1L-h-BN on a HfN(100) electrode | ML-r²SCAN+rVV10 | work of adhesion W_adh for rigid separation: 0.54 J/m2
monolayer PtSe2 on CuZn(110) | ML-r²SCAN+rVV10 | work of adhesion W_adh for rigid separation: 0.92 J/m2
monolayer PdSe2 on TiSe2 | ML-r²SCAN+rVV10 | work of adhesion W_adh for rigid separation: 0.28 J/m2
1L-PbI₂ on a Pd(111) electrode | ML-r²SCAN+rVV10 | work of adhesion W_adh for rigid separation: 1.11 J/m2
1L-GeSe on a PdBi₂ electrode | ML-r²SCAN+rVV10 | work of adhesion W_adh for rigid separation: 0.45 J/m2
monolayer WSi2N4 on Zr(0001) | ML-r²SCAN+rVV10 | work of adhesion W_adh for rigid separation: 0.79 J/m2
1L-GaS on a TaN(100) electrode | ML-r²SCAN+rVV10 | work of adhesion W_adh for rigid separation: 2.09 J/m2
1L-TiS₃ on a RhTe₂ electrode | ML-r²SCAN+rVV10 | work of adhesion W_adh for rigid separation: 0.33 J/m2
monolayer BiOBr on Ta2Se | ML-r²SCAN+rVV10 | work of adhesion W_adh for rigid separation: 0.27 J/m2
1L-WSSe (S side down) on a Ru(101̄1) electrode | ML-r²SCAN+rVV10 | work of adhesion W_adh for rigid separation: 1.58 J/m2
1L-PtTe₂ on a TiSe₂ electrode | ML-r²SCAN+rVV10 | work of adhesion W_adh for rigid separation: 0.30 J/m2
1L-Sb₂Te₃ on an Ag(100) electrode | ML-r²SCAN+rVV10 | work of adhesion W_adh for rigid separation: 0.85 J/m2
monolayer MoSSe (Se side down) on In(101) | ML-r²SCAN+rVV10 | work of adhesion W_adh for rigid separation: 0.44 J/m2
1L-GeS on a Ru(112̄0) electrode | ML-r²SCAN+rVV10 | work of adhesion W_adh for rigid separation: 4.92 J/m2
1L-SnO on a VTe₂ electrode | ML-r²SCAN+rVV10 | work of adhesion W_adh for rigid separation: 0.23 J/m2
1L-GaS on a Zn(101̄0) electrode | ML-r²SCAN+rVV10 | work of adhesion W_adh for rigid separation: 0.31 J/m2
1L-PtTe₂ on a Ni(100) electrode | ML-r²SCAN+rVV10 | work of adhesion W_adh for rigid separation: 1.89 J/m2
1L-WSSe (Se side down) on an Ir(111) electrode | ML-r²SCAN+rVV10 | work of adhesion W_adh for rigid separation: 0.98 J/m2
1L-α-In₂Se₃ (tetrahedral In down) on a Sb(011̄2) electrode | ML-r²SCAN+rVV10 | work of adhesion W_adh for rigid separation: 0.28 J/m2
1L-WS₂ on a CuZn(110) electrode | ML-r²SCAN+rVV10 | work of adhesion W_adh for rigid separation: 0.53 J/m2
1L-MoTe₂ on a CuZn(110) electrode | ML-r²SCAN+rVV10 | work of adhesion W_adh for rigid separation: 0.70 J/m2
1L-Sb₂Te₃ on a W(100) electrode | ML-r²SCAN+rVV10 | work of adhesion W_adh for rigid separation: 4.44 J/m2
1L-MoSSe (S side down) on an Al(100) electrode | ML-r²SCAN+rVV10 | work of adhesion W_adh for rigid separation: 0.49 J/m2
monolayer WSSe (Se side down) on Tl(10-10) | ML-r²SCAN+rVV10 | work of adhesion W_adh for rigid separation: 0.37 J/m2